Rough figures, taken from calculations and perturbed at random

Compound  Case  Theory  Remark  Result
monoclinic ZrO2  Ca_Zr-N_O complex  approximate HSE06  the host may rearrange around Ca_Zr–N_O(0)  binding energy (positive if they attract) (Ca_Zr(-2) + N_O(+2) → Ca_Zr–N_O(0)) 1.13 eV
wurtzite GaN  first-neighbour pair formed by Sn occupying one Ga site and one Ca atom in place of a host Ga atom  approximate HSE06  -  binding energy associated with Ca_Ga(0) + Sn_Ga(+1) → Ca_Ga–Sn_Ga(+1) -0.19 eV
monoclinic HfO2  Lu replacing a Hf atom paired with substitutional Si on the Hf sublattice  approximate HSE06  some electrons of Lu_Hf–Si_Hf(-2) may be the host's own  distance of the -1/-2 level below the conduction band 1.11 eV
corundum (Al2O3)  Ca_Al substitutional defect and C substituting for Al side by side  approximate HSE06  -  binding energy (positive if they attract) (C_Al(0) + Ca_Al(-1) → C_Al–Ca_Al(-1)) 0.63 eV